Properties predicted by machine learning for materials that may not exist (not simulated directly):

We ran ML-r2SCAN on AlCuLa3 (Cmcm) and found that its bulk modulus is 40.6 GPa.

When UYRa2O6 (I4/m) is calculated with ML-r2SCAN+U, the bulk modulus is 123 GPa.

We ran ML-r2SCAN on ordered Hf1.5Zr1.5Sn (Pmmm) and found that its bulk modulus is 110 GPa.

We ran ML-r2SCAN on Au5InCaP2 (P4/mmm) and found that its bulk modulus is 98 GPa.

We ran ML-r2SCAN on LaMg6In6 (I4/m) and found that its bulk modulus is 47.0 GPa.

We ran ML-r2SCAN+rVV10 on K6MnMgTiO4F8 (C2/m) and found that its bulk modulus is 70 GPa.

When Bi3Zr4Te9As6Se6 (P-3m1) is calculated with ML-r2SCAN+rVV10, the bulk modulus is 32.4 GPa.

When Zn2CuY2 (C2/m) is calculated with ML-r2SCAN, the bulk modulus is 71 GPa.